Estimated by a model fitted to DFT

1. tetragonal ZrO2, interstitial As with charge -1: estimated r2SCAN migration barrier 0.92 eV
2. α-Al2O3, H_i interstitial beside a Be_i interstitial: ML-estimated HSE06 neutral complex dissociation energy 1.92 eV
3. fluorite CaF2, Hf_Ca-V_F pair: ML-predicted HSE06 binding energy in the neutral charge state 0.99 eV
4. Si-I, Pt on Si's site next to interstitial Cr: ML-predicted HSE06 (remark: shallow levels aren't counted) transition level above valence band (+1/0) 0.36 eV
5. 3C-SiC, B replacing a Si atom next to N replacing a Si atom: surrogate HSE06 (remark: shallow levels aren't counted) transition level above valence band (+1/0) 0.16 eV
6. zinc-blende GaAs (space group F-43m), one S atom in place of a host As atom directly beside the Be_i defect: surrogate HSE06 association energy for S_As(+1) + Be_i(0) → S_As–Be_i(+1) 0.38 eV
7. bixbyite In2O3, Be_In-P_O pair: surrogate HSE06 (remark: shallow levels aren't counted) transition level above valence band (+2/0) 2.36 eV
8. α-quartz SiO2, C in place of one O atom next to Na in place of one Si atom: ML-predicted HSE06 (remark: shallow levels aren't counted) ε(-2/-3) above the valence band maximum 6.13 eV